Machine-learning estimates, not calculations

- monoclinic HfO2, P-on-Hf substitution paired with the Mo-on-Hf substitution at nearest-neighbour distance: ML-predicted HSE06 pair binding energy at total charge +2 0.23 eV